Machine-learning estimates, not calculations

GeO2 [P42/mnm], Sb_int in charge state +5, rutile | ML-predicted HSE06 | migration barrier: 1.92 eV
zinc-blende ZnS, Ti on Zn moving with a neighbouring V_Zn with charge 0 | ML-estimated HSE06 | rate-limiting migration barrier: 1.57 eV
Cu2O [Pn-3m], interstitially diffusing Ru carrying total charge +3, cuprite | ML-r2SCAN | activation energy for migration: 1.05 eV
TiO2 [P42/mnm], substitutional Ta on the Ti sublattice diffusing with a Ti vacancy with charge -3, rutile | ML-predicted HSE06 | migration enthalpy: 2.45 eV
SiC, Lu_Si-V_Si pair [+1], 3C | surrogate HSE06 | energy barrier for diffusion (excluding formation): 6.73 eV
bixbyite Sc2O3, Br in interstitial configuration [+3] | ML-estimated r2SCAN | kinetic barrier to long-range diffusion: 1.98 eV
BN [P63/mmc], La on interstitial sites [+3], hexagonal | surrogate HSE06 | kinetic barrier to long-range diffusion: 0.86 eV
GaP [F-43m], Li migration by the vacancy mechanism, zinc-blende, on Ga's site, paired with a vacancy of Ga, charge -5 | ML-estimated r2SCAN | activation energy for migration: 1.86 eV
ZrO2, Co in interstitial configuration, q = +2, monoclinic | surrogate r2SCAN | migration energy: 3.14 eV
ZnSe [F-43m], Al_i, q = -1, zinc-blende | ML-predicted r2SCAN | long-range migration barrier: 0.97 eV
rutile SnO2, C atom at an interstitial site, q = +2 | estimated r2SCAN | energy barrier for diffusion (excluding formation): 1.36 eV
NiSi2 [Fm-3m], substitutional Fe on the Ni sublattice diffusing with a Ni vacancy, fluorite-type | surrogate r2SCAN | migration energy: 3.88 eV
bulk 2H-WS2, Ta in interstitial configuration in charge state +3 | estimated r2SCAN | hopping barrier for long-range diffusion: 1.45 eV
θ-Al2O3, C_int in the 0 charge state | ML-r2SCAN | rate-limiting migration barrier: 1.36 eV
ZrSiO4 [I41/amd], interstitial Br diffusion, zircon-type, charge -1 | ML-estimated r2SCAN | migration barrier: 0.16 eV
LiTaO3 [R3c], mobile interstitial Co [0], rhombohedral | ML-estimated r2SCAN | hopping barrier for long-range diffusion: 0.73 eV
Ge [Fd-3m], P interstitial in charge state 0, diamond-cubic | ML-predicted r2SCAN | migration barrier: 0.44 eV
GaSb [F-43m], Ti migration by the vacancy mechanism, zinc-blende, on Ga's site, paired with a vacancy of Ga, charge -4 | surrogate r2SCAN | migration enthalpy: 1.94 eV
Hf0.5Zr0.5O2 in hafnia's polar orthorhombic form, with Hf and Zr in alternate (001) planes, interstitial Cu atoms in charge state 0 | ML-r2SCAN | migration barrier: 1.21 eV
AlAs, P(As) diffusing via V(As) in the -3 charge state, zinc-blende | ML-predicted r2SCAN | hopping barrier for long-range diffusion: 2.78 eV
SiO2, diffusing Cr interstitials, q = +1, α-quartz | surrogate r2SCAN | kinetic barrier to long-range diffusion: 0.17 eV
SnO [P4/nmm], Ta migration by the interstitial mechanism, tetragonal, charge +2 | ML-predicted HSE06 | kinetic barrier to long-range diffusion: 1.24 eV
HfO2 [Pca21], Ag atom at an interstitial site in the +2 charge state, polar orthorhombic | ML-predicted r2SCAN | migration barrier: 1.69 eV
In2O3 [Ia-3], W atom at an interstitial site in the +1 charge state, bixbyite | ML-estimated HSE06 | kinetic barrier to long-range diffusion: 1.79 eV
diamond, Ba on interstitial sites carrying total charge +2 | ML-estimated r2SCAN | migration barrier: 2.97 eV
rock-salt ZrN, Zr-site Y with an adjacent Zr vacancy | ML-r2SCAN | kinetic barrier to long-range diffusion: 4.12 eV
zinc-blende CdTe, 0 state of N atom at an interstitial site | ML-HSE06 | migration barrier: 0.94 eV
GaAs, -4 state of Cd_Ga bound to a nearest-neighbour Ga vacancy, zinc-blende | surrogate r2SCAN | rate-limiting migration barrier: 2.06 eV
BeO [P63mc], interstitial Au atoms with charge +1, wurtzite | estimated HSE06 | kinetic barrier to long-range diffusion: 0.66 eV
rhombohedral YOF, W_int with charge +6 | ML-estimated r2SCAN | kinetic barrier to long-range diffusion: 2.86 eV
Ga2O3 [C2/m], N(i) with charge -3, β-phase | ML-HSE06 | rate-limiting migration barrier: 1.53 eV
CaF2 [Fm-3m], interstitial molybdenum diffusion, fluorite-type, charge +1 | ML-estimated r2SCAN | rate-limiting migration barrier: 1.87 eV